Calculated results with some random noise added

| Compound | Space group | Case | Functional | Remark | Result |
|---|---|---|---|---|---|
| SrTiO3 | I4/mcm | Ca migration by the interstitial mechanism, tetragonal, charge +2 | approximate DFT-HSE06 | - | energy barrier for three-dimensional migration 1.6 eV |
| Y2O3 | Ia-3, #206 | vacancy-assisted diffusion of substitutional F on O sites, bixbyite, 3+ charge state | approximate DFT-HSE06 | The guest and the vacancy have formal charges of one sign, so they may repel, and be kept together only by the definition | energy barrier for three-dimensional migration 1.72 eV |
| diamond cubic Si | Fd-3m | vacancy of Si next to interstitial O | approximate DFT-HSE06 | - | binding energy Eb (positive if bound) for (Va_Si–O_i)• formed from Va_Si• + O_i× 1.84 eV |
| β-Si3N4 | - | Si_N-Ti_Si complex | approximate DFT-HSE06 | - | binding energy Eb (positive if bound) for (Si_N–Ti_Si)• formed from Si_N• + Ti_Si× -0.03 eV |
| ZrHfO4 | Pc, #7 | N_O-W_Hf complex, alloy with ordered site occupancy | approximate DFT-HSE06 | a level of N_O–W_Hf may be missing | E_CBM - E(+/0) 1.52 eV |
| MgO | Fm-3m, #225 | Al_Mg-Ti_Mg complex | approximate DFT-HSE06 | - | E(2+/+) - E_VBM 4.91 eV |
| 4H-SiC | P6_3mc, #186 | P_C-C_i complex | approximate DFT-HSE06 | P_C–C_i(0) is lower with its parts further apart | binding energy Eb (positive if bound) for (P_C–C_i)× formed from P_C• + C_i′ 0.45 eV |
| corundum (Al2O3) | - | Ge_Al-Va_O complex | approximate DFT-HSE06 | Ge_Al–v_O can rearrange into a lower defect | binding energy Eb (positive if bound) for (Ge_Al–Va_O)′′ formed from Ge_Al′′ + Va_O× 2.38 eV |
| wurtzite BeO | P63mc | vacancy of O next to a vacancy of O | approximate DFT-HSE06 | - | E(−/2−) - E_VBM 7.52 eV |
| YF3 | Pnma, #62 | Au diffusing interstitially, orthorhombic, 3+ charge state | approximate DFT-r2SCAN | - | energy barrier for three-dimensional migration 1.46 eV |
| wurtzite AlN | P6_3mc, #186 | Li_Al-Mg_Al complex | approximate DFT-HSE06 | - | binding energy Eb (positive if bound) for (Li_Al–Mg_Al)• formed from Li_Al• + Mg_Al× 0.45 eV |
| SiGe | F-43m, #216 | H diffusing interstitially, ordered zinc-blende, 1- charge state | approximate DFT-HSE06 | - | energy barrier for three-dimensional migration 0.62 eV |
| monoclinic HfO2 | - | Ca_Hf-Y_Hf complex | approximate DFT-HSE06 | the host may rearrange around Ca_Hf–Y_Hf(0); the host may rearrange around Ca_Hf(0); the host may rearrange around Y_Hf(+1) | binding energy Eb (positive if bound) for Fermi level at the host's own trapped hole's level 0.7 eV |
| fluorite CaF2 | - | Va_Ca-H_i complex | approximate DFT-HSE06 | - | binding energy Eb (positive if bound) for (Va_Ca–H_i)× formed from Va_Ca′ + H_i• 1.53 eV |
| LiTaO3 | R3c | Br migration by the interstitial mechanism, rhombohedral, charge +1 | approximate DFT-HSE06 | - | migration barrier Em in the [1 2 -1] direction 0.85 eV |
| AlAs | F-43m | N migration by the interstitial mechanism, zinc-blende, charge 0, unpaired electrons: 1 | approximate DFT-HSE06 | - | energy barrier for three-dimensional migration 2.13 eV |
| Si2N2O | Cmc21 | O on N's site next to a vacancy of Si | approximate DFT-HSE06 | O_N–v_Si can rearrange into a lower defect; v_Si can rearrange into a lower defect | binding energy Eb (positive if bound) for neutral defects 5.23 eV |
| rhombohedral AlLaO3 | - | N_O-Sr_La complex | approximate DFT-HSE06 | the host may rearrange around N_O–Sr_La(+1); the host may rearrange around N_O(+2) | binding energy Eb (positive if bound) for (N_O–Sr_La)• formed from N_O•• + Sr_La′ 0.5 eV |
| cubic diamond (C) | - | N_C-S_C complex | approximate DFT-HSE06 | - | binding energy Eb (positive if bound) for neutral defects 2.58 eV |
| bixbyite In2O3 | Ia-3 | C on O's site next to Hf on In's site | approximate DFT-HSE06 | C_O–Hf_In(+7) may not be converged; the host may rearrange around C_O–Hf_In(+5); C_O–Hf_In(+5) may not be converged | E(7+/5+) - E_VBM 1.11 eV |
| α-GaN | - | O_N-N_i complex | approximate DFT-HSE06 | O_N–N_i(-2) has rearranged away from the named sites | E(0/2−) - E_VBM 2.84 eV |
| Mo | Im-3m, #229 | vacancy-assisted diffusion of substitutional Ge on Mo sites, bcc | approximate DFT-r2SCAN | - | energy barrier for three-dimensional migration 1.93 eV |
| monoclinic ZrO2 | P2_1/c, #14 | F_O-Nb_Zr complex | approximate DFT-HSE06 | - | E(2+/+) - E_VBM 3.27 eV |
| α-quartz SiO2 | P3_221, #154 | Mg_Si-Na_i complex | approximate DFT-HSE06 | - | binding energy Eb (positive if bound) for (Mg_Si–Na_i)× formed from Mg_Si′ + Na_i• 1.64 eV |